These calculated values have been blurred a little, so none is exact.

This section concerns Hf migration by the vacancy mechanism in AlN (P63mc, wurtzite, on Al's site, paired with a vacancy of Al, charge -2), whose top of the highest hop in which the guest moves in approximate DFT-HSE06 is 1.41 eV.
Turning to V_{O}-mediated N_{O} diffusion in wurtzite zinc monoxide (q = +1), the approximate DFT-r2SCAN top of the highest hop in which the guest moves amounts to 1.5 eV.
Result for V_{Ga}-mediated Ge_{Ga} diffusion in zinc-blende gallium monoarsenide (q = -2), approximate DFT-r2SCAN level, top of the highest hop in which the guest moves: about 1.96 eV.
The value we adopt for the approximate DFT-r2SCAN top of the highest hop in which the guest moves of V_{Si}-mediated Ge_{Si} diffusion in orthorhombic nickel monosilicide is 0.99 eV.
In approximate DFT-HSE06, the top of the highest hop in which the guest moves associated with Li migration by the vacancy mechanism in ZnS (F-43m, zinc-blende, on Zn's site, paired with a vacancy of Zn, charge -3) (remark: The guest and the vacancy have formal charges of one sign, so they may repel, and be kept together only by the definition) is about 0.35 eV.
The approximate DFT-r2SCAN functional places the top of the highest hop in which the guest moves for Sn migration by the vacancy mechanism in GaP (F-43m, zinc-blende, on Ga's site, paired with a vacancy of Ga, charge -2) at 1.60 eV.
